Surrogate-model predictions

Compound; Method; Remark; Work of separation [J/m²]
Ir(111) deposited on NiSi(011); surrogate r2SCAN+rVV10; this method has passed no lab check, and failed one on pairs that react; 4.19